Estimated by a model fitted to DFT

| crystal | method | work of separation [J/m²] |
|---|---|---|
| Li(100) (Im-3m) on top of NdZn(100) (Pm-3m) | ML-predicted r2SCAN+rVV10 | 1.5 |